Estimates from a network trained on simulations for materials that may not exist

Calculations on Y3Si5 in contact with AlGaSb2 (001) with ML-r²SCAN yield an interface energy per unit area of 0.27 J/m².
Calculations on CdSrSe2 (R-3m) with ML-HSEsol yield an electronic contribution to the dielectric constant of 6.16.
With ML-r2SCAN+rVV10 with HSE06 band edges, we obtain for PdSb2 (100) [Pa-3]/Cu2MgSiSe4 (010) [Pmn21] (remark: this method failed a lab check) an electron Schottky barrier of 1.21 eV.
Calculations on a-Al0.48Sr0.37Ge0.15O1.39 with ML-r2SCAN+rVV10 (remark: a learned potential made the glass) yield a density (d) of 3.80 g/cm³.
Calculations on chlorine incorporated on the oxygen sublattice (ClO) in ZnO (P63mc) with an ML model of the study of a defect (r2SCAN, against HSE06's band edges) (remark: further charges may be stable) yield a defect formation energy at mid-gap under the most favorable growth conditions of -0.41 eV.
Calculations on amorphous SiO2/HfO2 with an oxide layer of 75% Zr and 25% Hg with ML-r²SCAN (remark: a learned potential made the glass; this method failed a lab check; the HfO2 is largely crystalline) yield a threshold voltage shift of -0.457 V.
Calculations on Ra3SeO6 (R-3) with ML-r²SCAN yield an electron band mass of 0.46 m₀.
With ML-r2SCAN+U, we obtain for CoPtVO6 (Fm-3) (remark: without LO-TO splitting) a highest phonon wavenumber at q = 0 (without LO–TO splitting) of 783 cm⁻¹.